Machine-learning estimates, not calculations

ML-estimated r²SCAN+rVV10 run on Ag2F(01-11) (P-3m1)/TiB2(10-11) (P6/mmm) interface finished: work of interfacial separation = 2.01 J/m²
ML-estimated r²SCAN+rVV10 run on MgB2(10-10) (P6/mmm)/V6Si5(011) (Ibam) interface finished: work of interfacial separation = 4.79 J/m²
ML-estimated r²SCAN+rVV10 run on V3B2(110) (P4/mbm)/HgI2(001) (P42/nmc) interface (remark: this method failed a lab check: work of separation) finished: work of interfacial separation = 2.35 J/m²
ML-estimated r²SCAN+rVV10 run on P63/mmc Nb2AlC(0001) on P-421c Pd4S(110) finished: work of interfacial separation = 5 J/m²